formula	symmetry	functional	E_form [eV per atom]
silver tellurate	Fddd, no. 70	ML-r2SCAN meta-GGA	-0.57
PtRhSe2BrF	P-1	ML-rev-vdW-DF2	-0.63
thallium hexafluorosilicate	P6₃mc, no. 186	ML-r2SCAN+rVV10	-2.90
NaSrCdInS₄	P2/m, no. 10	ML-r2SCAN+rVV10	-1.33
Sr₅AgC₁₂(AsH₄)₂	P-3m1, no. 164	ML-r2SCAN meta-GGA	-0.44
Ti₄MnPd	P4/mmm, no. 123	ML-r2SCAN meta-GGA	-0.23
HgInAs₂	R-3m, no. 166	ML-r2SCAN+rVV10	0.03
Sr₃CaY₃Te₈	R-3m, no. 166	ML-r2SCAN+rVV10	-1.83